Surrogate-model predictions (not first-principles results)

At the ML-r2SCAN level, BaCaAgF<sub>7</sub> (P2<sub>1</sub>/c) shows a predicted E<sub>gap</sub> of 1.4 eV.
According to ML-r2SCAN+rVV10, Cd(0001) on Nb2C(0001) (anti-CdI2 structure) (remark: this method failed a lab check) has a separation work of 2.9 J/m^2.